Surrogate-model predictions for materials that may not exist:

With ML-r2SCAN+rVV10 with HSE06 band edges, we obtain for the NiSi₂(110)/BiOBr monolayer contact (remark: this method failed a lab check) a ΦBn of -0.2 eV.